Ni₅RuZn₆(201) surface in #65 by an ML model of the study of adsorption in HSE06+D4 (starting from r2SCAN+rVV10's structures) → O adsorption energy (HSE06+D4) 0.20 eV
Nd₂O₆Te in #136 by ML-HSE06 (remark: 4f levels left out) → predicted bandgap energy 4.67 eV
Ba₂O₈Sn₃ in #12, point defect K_Ba, at the defect's most favorable μ limit by ML-r2SCAN with HSE06 band edges (remark: further charges may be stable) → formation energy with the Fermi level at midgap 0.69 eV
glassy Ti-Zr-Ta-O (cation ratio Ti:Zr:Ta = 69:23:8) by ML-r2SCAN+rVV10 (remark: a learned potential made the glass) → energy of formation from the elements -3.37 eV/atom
CrO₉Sr₃TiZn in #186 by ML-r²SCAN → modulus of rigidity (G) 44.5 GPa
SSe₄Zn₅(11-20) surface in #160 by ML-r²SCAN → E_surf 0.41 J m-2
CsSO3Cl in P21/c, (100) surface, from the bulk band edges by ML-HSE06 → E_vac − E_VBM 7.92 eV
SiO₂/HfO₂ (amorphous, oxide dipole layer with Ba/P = 50/50) by ML-r²SCAN (remark: a learned potential made the glass; this method failed a lab check; the HfO2 is largely crystalline) → threshold-voltage change (ΔVTH) -0.846 V
Zn in #223, single iridium impurity atom by ML-r²SCAN → solution energy referenced to the solute's elemental chemical potential -0.71 eV
Al₉K₂NaP₆Se₆ in #115 by ML-r²SCAN → mean linear CTE at room temperature 8.7 10⁻⁶/K
Al₀.₈₁₂₅In₀.₁₈₇₅Sb/Al₀.₀₆₂₅In₀.₉₃₇₅As heterojunction, (001) orientation, at the in-plane lattice constant of In₀.₉₃₇₅Ga₀.₀₆₂₅As by ML-HSE06+SOC (remark: this method failed a lab check) → Ev(In₀.₁₈₇₅Al₀.₈₁₂₅Sb) - Ev(In₀.₉₃₇₅Al₀.₀₆₂₅As) 0.44 eV
OsPtRh₂(110) surface in #123 by ML-r²SCAN → E_surf 2.54 J m-2
Ir5I9O30 in C2 by ML-r2SCANh (remark: without LO-TO splitting) → highest optical phonon frequency at Γ 842 1/cm
LaSn₃(100) with an YGa₂(10-11) overlayer by ML-r2SCAN+rVV10 (remark: this method failed a lab check) → work of separation per unit area 1.69 J m-2
FeHf₃Pd₃Sn₄V in #139 by ML-r²SCAN → room-temperature resistivity 49 uOhm cm
In0.125Ga0.875P/Sn on In0.3125Ga0.6875P(110) by ML-HSE06+SOC (remark: this method failed a lab check) → Ev(In₀.₁₂₅Ga₀.₈₇₅P) - Ev(Sn) -1.22 eV
YZr2V in P4/mmm by ML-r²SCAN → ωp 2.96 eV
H₃LuO₃ in #148, O_H + H_O antisite pair, charge: 0 by ML-r²SCAN → formation energy of a close antisite pair 3.89 eV
Bi₃Cr₃Ga₂ in #108 by ML-r²SCAN → ωp 2.95 eV
YCu₂/O-terminated diamond(111) interface by ML-r2SCAN with HSE06 band edges (remark: this method failed a lab check) → Schottky barrier height for electrons 4.45 eV
InO₈V₃(101) surface in #8, from the bulk band edges by ML-r2SCAN+U → E_vac − E_VBM 6.02 eV
Fe₂O₉W₂ in #11 by ML-r²SCAN → ε_inf 5.29
Al₃La₃PdSi₂(11-21) surface in #189 by ML-r²SCAN → E_surf 1.04 J m-2
Al₂Cu₂STe₃ in #5, point defect Si_Al, at the defect's most favorable μ limit by ML-r2SCAN+rVV10 with HSE06 band edges (remark: further charges may be stable) → formation energy with the Fermi level at midgap 1.25 eV